Estimated by a model fitted to DFT

Mo<sub>2</sub>C (111)–Al (001) interface by ML-r²SCAN+rVV10 (remark: this method has passed no lab check, and failed one on pairs that react) -> work of separation 3.5 J/m²
P6<sub>3</sub>/mmc Be (0001) on P6<sub>3</sub>/mmc TaS<sub>2</sub> (0001) by ML-r²SCAN+rVV10 -> work of separation 0.7 J/m²